Properties predicted by machine learning for possibly hypothetical materials.

compound	space group	theory	result
ScYO3	C2/c	ML-r2SCAN	mean atomic volume 13.1 Å3/atom
CaNiC	C2/m	ML-r2SCAN	Fermi-level spin polarization magnitude 2.3 %
VCu$_2$GeF$_8$	P-1	ML-HSE06	sub-bandgap reflectance 0.099
MgSn$_2$	I4/mcm	ML-r2SCAN	F$_{vib}$(1000 K) -511 meV atom⁻¹
ScGaAl	C2/m	ML-r2SCAN	perceptual lightness L* 78.6
NiCuGaAl	F-43m	ML-r2SCAN	Debye characteristic temperature 386 K
MgMnCu$_2$	P4/mmm	ML-r2SCAN	mean atomic volume 14.2 Å3/atom
AlSnAsO4	P42/m	ML-r²SCAN+rVV10 shifted to the HSE06 gap	predicted onset energy in excess of the band gap E$_g$ 0.449 eV
Sr4Hf3ZrU4S24	P-31c	ML-r²SCAN+rVV10 shifted to the HSE06 gap	Δn(λ → ∞) 0.197
film of orthorhombic platinum silicide (011) on indium monoselenide (0001) [P6$_3$/mmc]	-	ML-r²SCAN+rVV10	minimum atom–atom distance between film and substrate 2.58 angstrom
PdZn$_3$	Cmce	ML-r2SCAN	atomization energy per atom 2.49 eV/atom
AgCoGe$_2$O$_6$	C2/c	ML-r²SCAN shifted to the HSE06 gap	direct absorption edge (α = 10 μm⁻¹) 2.75 eV